Estimated by a model fitted to DFT

Within surrogate r2SCAN+rVV10, Bi(0001) on Li3PO4(010) (lithiophosphate structure) (remark: this method failed a lab check: a work of adhesion's change between two substrates) is found to have a work of separation W_sep of 0.3 J/m^2.

Within surrogate r2SCAN+rVV10, a cubic SrTl(111)/fcc Pt(111) stack is found to have a work of separation W_sep of 3 J/m^2.

a tetragonal Zr2Si(001)/rock-salt TmN(100) stack was studied in surrogate r2SCAN+rVV10 (remark: this method failed a lab check: work of separation), where its work of separation W_sep equals 3 J/m^2.

a cubic TmAu(110)/tetragonal TaO2(110) stack was studied in surrogate r2SCAN+rVV10, where its work of separation W_sep equals 2.3 J/m^2.

an orthorhombic YGe3(010)/hexagonal NbAu2(10-10) stack was studied in surrogate r2SCAN+rVV10, where its work of separation W_sep equals 4.1 J/m^2.

a L12 ThRh3(100)/orthorhombic Cu2GeTe3(010) stack was studied in surrogate r2SCAN+rVV10, where its work of separation W_sep equals 2.8 J/m^2.

I-42d AgAlSe2(101) on Fm-3m SnF3(100) was studied in surrogate r2SCAN+rVV10, where its work of separation W_sep equals 0.6 J/m^2.

a hexagonal CuAlO2(10-10)/orthorhombic SrHfO3(010) stack was studied in surrogate r2SCAN+rVV10, where its work of separation W_sep equals 1.1 J/m^2.

I41/amd Sn(110) on P6222 NbSi2(0001) was studied in surrogate r2SCAN+rVV10, where its work of separation W_sep equals 2 J/m^2.

a cubic TmMg(110)/orthorhombic Sr2SnS4(100) stack was studied in surrogate r2SCAN+rVV10 (remark: this method failed a lab check: work of separation), where its work of separation W_sep equals 1.9 J/m^2.

a cubic CoGa(110)/L21 Co2FeAl(111) stack was studied in surrogate r2SCAN+rVV10, where its work of separation W_sep equals 3.4 J/m^2.

Within surrogate r2SCAN+rVV10, a hexagonal AlB2(10-12)/tetragonal Sr4P2O(110) stack (remark: this method failed a lab check: work of separation) is found to have a work of separation W_sep of 1.4 J/m^2.

a tetragonal Ir3Si(001)/trigonal Ti2O(01-11) stack was studied in surrogate r2SCAN+rVV10, where its work of separation W_sep equals 5.5 J/m^2.

R-3c CaCO3(0001) on Fm-3m CaF2(111) was studied in surrogate r2SCAN+rVV10, where its work of separation W_sep equals 0.7 J/m^2.

Within surrogate r2SCAN+rVV10, a γ′-Cu3Al(100)/rhombohedral NiTiO3(0001) stack (remark: this method failed a lab check: work of separation) is found to have a work of separation W_sep of 1.9 J/m^2.

Within surrogate r2SCAN+rVV10, a tetragonal Nb3B2(100)/orthorhombic Te2SO7(010) stack (remark: this method failed a lab check: work of separation) is found to have a work of separation W_sep of 1.5 J/m^2.